Machine-learning estimates, not calculations

At the ML-predicted r2SCAN+rVV10 level, ZrH2 (101) (I4/mmm)/ZnSiAs2 (100) (I-42d) (remark: this method failed a lab check: work of separation) shows a work of interfacial separation of 1.41 J/m².
According to ML-predicted r2SCAN+rVV10, TiAl3 (112) (I4/mmm)/Ca2SiO4 (010) (Pnma) (remark: this method failed a lab check: work of separation) has a work of interfacial separation of 1.24 J/m².
At the ML-predicted r2SCAN+rVV10 level, Cmcm TaB(010) on P42/mnm SnO2(110) (remark: this method failed a lab check: work of separation) shows a work of interfacial separation of 3.71 J/m².
According to ML-predicted r2SCAN+rVV10, YSi2 (11-20) (P6/mmm)/InOF (011) (Fddd) (remark: this method failed a lab check: work of separation) has a work of interfacial separation of 1.06 J/m².
According to ML-predicted r2SCAN+rVV10, P63/mmc NiAs(10-10) on Fd-3m LaMg2(110) has a work of interfacial separation of 2.8 J/m².
According to ML-predicted r2SCAN+rVV10, Tm (0001) (P63/mmc)/KHoS2 (0001) (R-3m) (remark: this method failed a lab check: work of separation) has a work of interfacial separation of 0.52 J/m².
At the ML-predicted r2SCAN+rVV10 level, Pd (111) (Fm-3m)/SiO2 (10-10) (P3221) (remark: this method failed a lab check: work of separation) shows a work of interfacial separation of 2.3 J/m².
According to ML-predicted r2SCAN+rVV10, Y2C3 (100) (I-43d)/ThN (100) (Fm-3m) has a work of interfacial separation of 1.65 J/m².
At the ML-predicted r2SCAN+rVV10 level, Fe (110) (Im-3m)/LaNi2 (111) (Fd-3m) shows a work of interfacial separation of 2.95 J/m².
At the ML-predicted r2SCAN+rVV10 level, TaO2 (101) (P42/mnm)/Cu2GeTe3 (121) (Imm2) shows a work of interfacial separation of 1.32 J/m².
According to ML-predicted r2SCAN+rVV10, LuPd (110) (Pm-3m)/ZrGeTe4 (010) (Cmc21) (remark: this method failed a lab check: work of separation) has a work of interfacial separation of 1.27 J/m².
At the ML-predicted r2SCAN+rVV10 level, Ru5Si3 (010) (Pbam)/CaPtF6 (01-12) (R-3) (remark: this method failed a lab check: work of separation) shows a work of interfacial separation of 1.08 J/m².
At the ML-predicted r2SCAN+rVV10 level, the Sr (001)–niobium monoxide-type NbO (110) interface (remark: this method has passed no lab check, and failed one on pairs that react) shows a work of separation (WoS) of 1.72 J/m².
At the ML-predicted r2SCAN+rVV10 level, P6/mmm YB2(11-20) on Pnma CaSnO3(010) (remark: this method failed a lab check: work of separation) shows a work of interfacial separation of 2.72 J/m².
According to ML-predicted r2SCAN+rVV10, AlGaAs2 (100) (P-4m2) [zincblende (110)]/Ga2AsP (100) (P-4m2) [zincblende (110)] has a work of interfacial separation of 2.07 J/m².
At the ML-predicted r2SCAN+rVV10 level, Ir3Ge7 (100) (Im-3m)/Ca (100) (Fm-3m) shows a work of interfacial separation of 2.35 J/m².
At the ML-predicted r2SCAN+rVV10 level, ZnSiO3 (100) (C2/c)/BeAl2O4 (100) (Pnma) shows a work of interfacial separation of 2.83 J/m².
At the ML-predicted r2SCAN+rVV10 level, ZrB12 (110) (Fm-3m)/GaF3 (01-12) (R-3c) (remark: this method failed a lab check: work of separation) shows a work of interfacial separation of 1.2 J/m².
At the ML-predicted r2SCAN+rVV10 level, SnSe2 (0001) (P-3m1)/Li2O (111) (Fm-3m) shows a work of interfacial separation of 0.32 J/m².
At the ML-predicted r2SCAN+rVV10 level, Fd-3m LuRh2(100) on Fd-3m ZnCr2O4(100) (remark: this method failed a lab check: work of separation) shows a work of interfacial separation of 3.32 J/m².
At the ML-predicted r2SCAN+rVV10 level, TaS2 (0001) (P63/mmc)/Cu3Ge (100) (Pmmn) shows a work of interfacial separation of 0.97 J/m².
At the ML-predicted r2SCAN+rVV10 level, LaOF (001) (P4/nmm)/LaOS (201) (Cmce) shows a work of interfacial separation of 1.32 J/m².
According to ML-predicted r2SCAN+rVV10, Mo3Ga (110) (Pm-3n)/Pt (110) (Fm-3m) has a work of interfacial separation of 6.26 J/m².
At the ML-predicted r2SCAN+rVV10 level, W (100) (Im-3m)/TiRu (110) (Pm-3m) shows a work of interfacial separation of 5.17 J/m².
At the ML-predicted r2SCAN+rVV10 level, ZrGe2 (010) (Cmcm)/HfIr3 (110) (Pm-3m) shows a work of interfacial separation of 5.18 J/m².
At the ML-predicted r2SCAN+rVV10 level, HgPo (100) (Fm-3m)/Li3Sb (100) (Fm-3m) (remark: this method failed a lab check: work of separation) shows a work of interfacial separation of 1.27 J/m².
At the ML-predicted r2SCAN+rVV10 level, Ti5Al2C3 (0001) (R-3m)/HfTe2 (0001) (P-3m1) shows a work of interfacial separation of 1.88 J/m².
According to ML-predicted r2SCAN+rVV10, Sb2Te (0001) (P-3m1)/Ho2O2Se (0001) (P-3m1) (remark: this method failed a lab check: work of separation) has a work of interfacial separation of 0.28 J/m².
At the ML-predicted r2SCAN+rVV10 level, TaC (100) (Fm-3m)/Cu2O (110) (Pn-3m) (remark: this method failed a lab check: work of separation) shows a work of interfacial separation of 1.73 J/m².
At the ML-predicted r2SCAN+rVV10 level, Ta2C (0001) (P-3m1)/VNi3 (101) (I4/mmm) shows a work of interfacial separation of 5.55 J/m².
At the ML-predicted r2SCAN+rVV10 level, RuP2 (010) (Pnnm)/Nb2O5 (100) (C2/c) shows a work of interfacial separation of 1.27 J/m².
At the ML-predicted r2SCAN+rVV10 level, Y2C3 (100) (I-43d)/AlInP2 (001) (P-4m2) [zincblende (100)] (remark: this method failed a lab check: work of separation) shows a work of interfacial separation of 2.18 J/m².